Pnnm CaBr2(100) on I41/a BaMoO4(101); ML-r²SCAN+rVV10 with HSE06 band edges; valence offset (film less substrate) 0.34 eV
zinc-blende BN (110)/SiGe (110) heterointerface; ML-r²SCAN+rVV10 with HSE06 band edges; valence offset (film less substrate) -2.75 eV
Fm-3m NaBr(100) on F-43m GaAs(111)B, fit 2; ML-r²SCAN+rVV10 with HSE06 band edges; valence offset (film less substrate) -2.77 eV
Mg₂Sn (110)/Cu₂CdSnS₄ (001) heterointerface; ML-r²SCAN+rVV10 with HSE06 band edges; valence offset (film less substrate) 0.98 eV
Fm-3m GeTe(110) on P21/c La2Si2O7(011); ML-r²SCAN+rVV10 with HSE06 band edges; valence offset (film less substrate) 2.76 eV
ZnTe (110)/K₂SO₄ (010) heterointerface; ML-r²SCAN+rVV10 with HSE06 band edges; valence offset (film less substrate) 3.41 eV
Al₂Ge₂O₇ (111̄)/Ba₂ZrS₄ (001) heterointerface; ML-r²SCAN+rVV10 with HSE06 band edges; valence offset (film less substrate) -2.29 eV
HfSiO₄ (110)/MgSe (100) heterointerface; ML-r²SCAN+rVV10 with HSE06 band edges; valence offset (film less substrate) -4.05 eV
CaS (100)/Gd₂Ti₂O₇ (100) heterointerface; ML-r²SCAN+rVV10 with HSE06 band edges (remark: 4f levels left out); valence offset (film less substrate) 1.85 eV
Pbam Pb3O4(110) on P63/mmc SrIn2P2(0001); ML-r²SCAN+rVV10 with HSE06 band edges; valence offset (film less substrate) -1.25 eV
AlInP₂ (100) [zincblende (110)]/PbS (100) heterointerface; ML-r²SCAN+rVV10 with HSE06 band edges; valence offset (film less substrate) -0.34 eV
K₃OI (100)/hexagonal MoS₂ (0001) heterointerface; ML-r²SCAN+rVV10 with HSE06 band edges; valence offset (film less substrate) 0.50 eV
Pnma ThSe2(101) on P4mm BaTiO3(100); ML-r²SCAN+rVV10 with HSE06 band edges; valence offset (film less substrate) 2.11 eV
SrN₂O₆ (110)/MgAl₂Se₄ (0001) heterointerface; ML-r²SCAN+rVV10 with HSE06 band edges; valence offset (film less substrate) -3.95 eV
Ag₃PS₄ (100)/Si (110) heterointerface, fit 2; ML-r²SCAN+rVV10 with HSE06 band edges; valence offset (film less substrate) -0.90 eV
rhombohedral Ga₂O₃ (011̄2)/zinc-blende BN (110) heterointerface; ML-r²SCAN+rVV10 with HSE06 band edges; valence offset (film less substrate) -2.03 eV
Sc₂Si₂O₇ (110)/Sr₃V₂O₈ (0001) heterointerface; ML-r²SCAN+rVV10 with HSE06 band edges; valence offset (film less substrate) -0.01 eV
RbHoSe₂ (0001)/In₆S₇ (001) heterointerface; ML-r²SCAN+rVV10 with HSE06 band edges (remark: 4f levels left out); valence offset (film less substrate) 0.59 eV
ZnSe (110)/Bi₂TeO₆ (010) heterointerface; ML-r²SCAN+rVV10 with HSE06 band edges; valence offset (film less substrate) 1.69 eV
InI (010)/AlGaN₂ (100) [wurtzite (11-20)] heterointerface, fit 2; ML-r²SCAN+rVV10 with HSE06 band edges; valence offset (film less substrate) 1.72 eV
MgO₂H₂ (0001)/MnPS₃ (001) heterointerface, fit 2; ML-r²SCAN+rVV10 with HSE06 band edges; valence offset (film less substrate) 1.07 eV
As₂O₅ (110)/MgAl₂O₄ (110) heterointerface; ML-r²SCAN+rVV10 with HSE06 band edges; valence offset (film less substrate) -0.21 eV
F-43m TiCoSb(110) on P4/nmm BaHBr(001); ML-r²SCAN+rVV10 with HSE06 band edges; valence offset (film less substrate) 2.18 eV
hexagonal CuAlO₂ (101̄0)/SrS (100) heterointerface; ML-r²SCAN+rVV10 with HSE06 band edges; valence offset (film less substrate) -0.57 eV
P-3m1 BaMg2As2(0001) on I-42d CuInSe2(101); ML-r²SCAN+rVV10 with HSE06 band edges; valence offset (film less substrate) 0.23 eV
PtF₄ (010)/cubic GeTe (110) heterointerface; ML-r²SCAN+rVV10 with HSE06 band edges; valence offset (film less substrate) -2.31 eV
MgSiN₂ (010)/BAsO₄ (100) heterointerface, fit 2; ML-r²SCAN+rVV10 with HSE06 band edges; valence offset (film less substrate) 2.84 eV
ZnO (0001)A/InSbS₃ (001) heterointerface; ML-r²SCAN+rVV10 with HSE06 band edges; valence offset (film less substrate) -1.07 eV
BaPbO₃ (121)/TiO₂ (100) [P4₂/mnm] heterointerface; ML-r²SCAN+rVV10 with HSE06 band edges; valence offset (film less substrate) 0.04 eV
P63mc ZnO(10-10) on I4/mmm Ba4Sb2O(001), fit 2; ML-r²SCAN+rVV10 with HSE06 band edges; valence offset (film less substrate) -2.58 eV
P-3m1 MgAl2C2(0001) on P42/mnm SnO2(101); ML-r²SCAN+rVV10 with HSE06 band edges; valence offset (film less substrate) 2.74 eV
R-3m KLaO2(10-14) on I-42d AgAlSe2(101); ML-r²SCAN+rVV10 with HSE06 band edges; valence offset (film less substrate) -0.39 eV